# Neural-network predictions for possibly hypothetical materials (not calculations)

| Crystal | Functional | Remark | Valence-band offset (first layer minus the second layer) [eV] |
|---|---|---|---|
| InxAl1−xAs (x = 0.3125)/Al0.875Ga0.125P0.0625Sb0.9375 interface (substrate: ZnTe(110)) | ML-HSE06+SOC | this method failed a lab check | -0.48 |
| Si1−xGex (x = 0.25)/Si interface (substrate: GaAs(110)) | ML-HSE06+SOC | this method failed a lab check | 0.14 |